La4SeS2 (space group No. 11) / ML-r²SCAN / predicted band gap Eg 0.00 eV
ZrB2 on SiGe(110) / ML-r2SCAN with HSE06 band edges (remark: this method failed a lab check) / φBn 0.61 eV
Fe5CoBi16Rh6 (space group No. 6) / ML-r2SCAN+rVV10 / predicted band gap Eg 0.00 eV
V2Ti2C3 (space group No. 12) / ML-r²SCAN / electron-phonon resistivity at 300 K 26.8 μΩ·cm
LaYb2N3 (space group No. 166) / ML-r²SCAN / shear elastic modulus 83 GPa
SrV2F6 (space group No. 162), at 300 K / ML-r2SCAN+U / lattice thermal conductivity without isotope scattering 4.3 W/mK
La4MgO8 (space group No. 15) / ML-r2SCAN+U / electron effective mass m* 2.34 m₀
SiO2 (space group P42/mnm), Al on Si's site, in the growth that favours it most / ML-r2SCAN with HSE06 band edges (remark: further charges may be stable) / defect formation energy at mid-gap -1.30 eV
Pb2TeCl2 (space group Pnma) / ML-r2SCAN+rVV10 / bulk modulus K 28.0 GPa
BAs(001)–PtSn interface / ML-r²SCAN / interfacial energy γ 0.77 J/m²
Y2CdO2Se2 (space group No. 137) / ML-r²SCAN / shear elastic modulus 36.9 GPa
YNbPd6Pt8 (space group No. 82) / ML-r²SCAN / bulk modulus K 212 GPa
Fm-3m Cu(100) on F-43m LiZnP(110) / ML-r2SCAN+rVV10 with HSE06 band edges (remark: this method failed a lab check) / φBn 0.84 eV
Sc2FeRh (space group No. 123) / ML-r²SCAN / plasma frequency 4.14 eV
In0.0625Al0.1875Ga0.75As/Si0.09375Ge0.90625 on GaAs(001) / ML-HSE06+SOC (remark: this method failed a lab check) / CBM of the second layer relative to the first layer -0.05 eV
HoNaO2 (space group P21/c), Ho antisite on the Na site / ML-HSE (remark: further charges may be stable; 4f levels left out) / (0/+) donor level above the valence band 4.98 eV
SrGa2As2 (space group No. 14), (121) facet / an ML model of the study of adsorption in HSE06+D4 (starting from r2SCAN's structures) / adsorption energy of sulfur from HSE06 with the D4 dispersion correction -0.90 eV
LiInSe2 (space group R-3m), neutral In vacancy, In-rich / ML-r2SCAN+rVV10 / energy of formation 3.97 eV
zircon-type CaCrO4(110)/orthorhombic Ta3N5(110) interface / ML-r2SCAN+rVV10 with HSE06 band edges / VBM of the film relative to the substrate -2.53 eV
CaLu6H2O11 (space group No. 8), (010) facet, from the bulk band edges / ML-HSE / E_vac − E_VBM 5.63 eV
P42/nmc HfO2(001) on Pmna PdP2O6(210) / ML-r2SCAN+rVV10 (remark: this method failed a lab check) / work of interfacial separation 1.35 J/m²
trigonal Sm2O2Se(01-11)/pyrochlore La2Zr2O7(110) interface / ML-r2SCAN+rVV10 with HSE06 band edges (remark: 4f levels left out) / VBM of the film relative to the substrate 2.13 eV
WMoRuPt (space group No. 47) / ML-r²SCAN / bulk modulus K 316 GPa
Ta0.42Ca0.3Si0.28O1.1N0.54 glass / ML-r²SCAN (remark: a learned potential made the glass) / formation energy per atom (ΔEf) -2.41 eV/atom
PF3 (space group No. 161), (11-26) facet / ML-r2SCAN+rVV10 / surface energy σ 0.09 J/m²
olivine-structured BeAl2O4(100) covered by Pb(111) / ML-r2SCAN+rVV10 (remark: this method failed a lab check) / work of separation (WoS) 0.90 J/m²
NaPb2MgZnV3O12 (space group P-1) / ML-r2SCAN+U / shear elastic modulus 35.7 GPa
CaInGa3 (space group Imm2) / ML-r²SCAN / electron-phonon resistivity at 300 K 26.3 μΩ·cm
Rb2Ni3O7 (space group P-1) / ML-HSE / optical permittivity ε_opt 4.83
LaPd8Al4 (space group No. 123), (103) facet / ML-r²SCAN / work function Φ 4.13 eV
ML SnS contacted by Ni(100) / ML-r2SCAN+rVV10 / work of adhesion W_adh for rigid separation 2.76 J/m²
Te76Se20As4 glass / ML-r2SCAN+rVV10 (remark: a learned potential made the glass) / Young's modulus (Y) 18.0 GPa